Formula & Symmetry & Method & ε$_{2}$^inter(0.75 eV) \\
\hline
ZrRuSnIn & F-43m, cubic & ML-r²SCAN & 15 \\